Predictions of a model fitted to DFT for real and hypothetical materials:

We ran ML-DFT-HSE06 on titanium indium oxide (Ti2InO4) in Fdd2, #43 and found that its optical dielectric constant is 6.4. We ran ML-DFT-HSE06 on AgHfO(PO4) in C2/c, #15 and found that its optical dielectric constant is 3.3. We ran ML-DFT-r2SCAN on copper gallium aluminum oxide (CuGaAl2O5) in Pmn21, #31 and found that its optical dielectric constant is 3.9. We ran ML-DFT-HSE06 on V4Br3Cl9O4 in P-6m2, #187 and found that its optical dielectric constant is 4.2. We ran ML-HSE06, on the structure from r2SCAN+U on iron cobalt niobium oxide (Fe3CoNb4O16) in C2, #5 and found that its optical dielectric constant is 5.8. We ran ML-DFT-HSE06 on strontium tungsten nitride (Sr5W2N7) in P-1, #2 and found that its optical dielectric constant is 4.8. We ran ML-DFT-HSE06 on KCuMgS2 in P2/c and found that its optical dielectric constant is 3.8. We ran ML-DFT-HSE06 on La4Ag11Au2S3Br3O24 in P4/nmm, #129 and found that its optical dielectric constant is 4.3.